ML estimates for possibly hypothetical materials.

Formula & Symmetry & Case & Theory & Remark & Result \\
\hline
Cr$_2$AlC(0001)/CdZnTe$_2$(100) [zincblende (110)] & - & - & ML-r²SCAN+rVV10 & this method failed a lab check & ideal work of separation (W$_{sep}$) 2.24 J m-2 \\
2L 1T-Th$_2$CS$_2$ & - & - & ML-r²SCAN+rVV10 & this method failed a lab check & work of adhesion (W$_{ad}$) 0.337 J m-2 \\
TiVIrAl & F-43m & Ti and Al on each other's sites, charge: 0 & ML-r2SCAN meta-GGA & - & antisite pair formation energy (nearby sites) 0.96 eV \\
PaTlPBr4O3 & Fddd & Pa and Tl on each other's sites, charge: 0 & ML-r2SCAN meta-GGA & - & antisite pair formation energy (nearby sites) 3.40 eV \\
MgSe$_6$Si$_2$Sr & C2/c, No. 15 & - & ML-r2SCAN meta-GGA & - & high-frequency dielectric constant ε$_∞$ (r2SCAN) 5.66 \\
LaPtAgO6 & P-31c & - & ML-r2SCAN meta-GGA & - & bulk elastic modulus 129 GPa \\
ZnO(0001)/Ca$_5$Ag$_3$ interface & - & - & ML-r2SCAN meta-GGA & - & interfacial energy σ -2.83 J m-2 \\
AtBiCl$_2$ & C2/m, No. 12 & - & ML-r²SCAN+rVV10 & - & m$_h$* 1.46 m_0 \\
Al$_3$MoSc$_4$ & I4/mmm, No. 139 & - & ML-HSE06 hybrid DFT & - & estimated energy gap 0.00 eV \\
glassy (BaO)$_{0.83}$(MgO)$_{0.17}$ & - & - & ML-r2SCAN meta-GGA & a learned potential made the glass & static relative permittivity 17.8 \\
F-43m CuI(110) on I-42d CuBSe2(101) & - & - & ML-r²SCAN+rVV10 with HSE06 band edges & - & valence band offset of CuI with respect to CuBSe$_2$ -0.14 eV \\
BSe & C2/m, No. 12 & T = 300 K & ML-r²SCAN+rVV10 & - & lattice thermal conductivity κ$_{pure}$ of isotopically pure material 64 W/(m·K) \\
Rb2KHoF6 & P-1 & - & ML-r2SCAN meta-GGA & - & static k value 7.6 \\
Ni$_9$Si$_2$V & P4/mmm, No. 123 & - & ML-r2SCAN meta-GGA & - & Drude plasma frequency 2.02 eV \\
F$_7$K$_3$Mn & P4/mbm, No. 127 & - & ML-r²SCAN+U & - & m$_h$* 10.7 m_0 \\
InPtSn & Pca2$_1$, No. 29 & (101) facet & ML-RPBE & - & RPBE adsorption energy of OH 0.17 eV \\
glassy Hf$_{0.8}$Pb$_{0.17}$Zr$_{0.03}$O$_{1.093}$N$_{0.491}$ & - & - & ML-r²SCAN+rVV10 & a learned potential made the glass & formation energy -2.81 eV per atom \\
melt-quenched amorphous Zr$_{75}$Si$_3$P$_{22}$ & - & - & ML-r2SCAN meta-GGA & a learned potential made the glass & formation energy -0.68 eV per atom \\
AsIn$_3$Se$_3$ & Pmn2$_1$, No. 31 & - & ML-r²SCAN+rVV10 & - & electron effective mass 0.115 m_0 \\
MgIn3Bi2 & I41/amd & - & ML-r²SCAN+rVV10 & without LO-TO splitting & highest phonon wavenumber at q = 0 (without LO–TO splitting) 190 cm-1 \\
amorphous Si80B20 oxynitride with 33% N & - & - & ML-r²SCAN+rVV10 & a learned potential made the glass & elastic modulus (E) 104 GPa \\
BAs(110)/Ta$_3$N$_5$(110) & - & - & ML-r²SCAN+rVV10 & this method failed a lab check & ideal work of separation (W$_{sep}$) 1.41 J m-2 \\
Y3ScO6 & Ia-3 & F on O's site, in the growth that favours it most & ML-r²SCAN with HSE06 band edges & further charges may be stable & midgap formation energy -1.61 eV \\
Na$_2$O$_3$Si & P2$_1$2$_1$2$_1$, No. 19 & (011) facet & ML-DFT (PBEsol) & - & γ$_{surf}$ 0.61 J m-2 \\